Calculated results with some random noise added

4H-SiC, He interstitial, q = 0
functional: approximate HSE06
migration energy (within the (0 0 1) plane): 1.79 eV

SrTiO3 in I4/mcm, Cl migration by the interstitial mechanism, tetragonal, charge +1
functional: approximate HSE06
migration energy (in all three dimensions): 1.84 eV